Properties predicted by machine learning for possibly hypothetical materials (not simulated directly):

We ran ML-r²SCAN on Ca4NiAuN2 in P21 and found that its λ at the reflectance dip is 507 nm.
When Ca3ZnGa2 in P4/mmm is calculated with ML-r²SCAN, the λ at the reflectance dip is 511 nm.
When SrPdPt2Ge2 in P-3m1 is calculated with ML-r²SCAN, the λ at the reflectance dip is 434 nm.
We ran ML-r²SCAN on Hf6MgGa2Bi2As2 in Cmce and found that its λ at the reflectance dip is 481 nm.
When Cu2AuSbS4 in I-42m is calculated with ML-r²SCAN, the λ at the reflectance dip is 544 nm.
When La12Y4Si3As3Se8 in P2/m is calculated with ML-r2SCAN+rVV10, the λ at the reflectance dip is 604 nm.
When Hf2Al4GaAs3 in P-4m2 is calculated with ML-r²SCAN, the λ at the reflectance dip is 505 nm.
We ran ML-r2SCAN+rVV10 on Y8P3S4Se in R-3m and found that its λ at the reflectance dip is 564 nm.
We ran ML-r2SCAN+rVV10 on LaInMg2 in P6/mmm and found that its λ at the reflectance dip is 512 nm.
When Ir2MoIn in P4/mmm is calculated with ML-r²SCAN, the λ at the reflectance dip is 477 nm.
We ran ML-r²SCAN on Hf2IrGe in Fm-3m and found that its λ at the reflectance dip is 572 nm.
When Y6BSe3S2 in C2/m is calculated with ML-r²SCAN, the λ at the reflectance dip is 452 nm.
When Ni3Tl2S2 in R-3m is calculated with ML-r²SCAN, the λ at the reflectance dip is 507 nm.
We ran ML-r²SCAN on Ag5AsTe2S4 in Amm2 and found that its λ at the reflectance dip is 525 nm.
We ran ML-r²SCAN on LaMnCo5Ni4Pt in F-43m and found that its λ at the reflectance dip is 494 nm.
When La5ScZn4 in P4/mmm is calculated with ML-r²SCAN, the λ at the reflectance dip is 598 nm.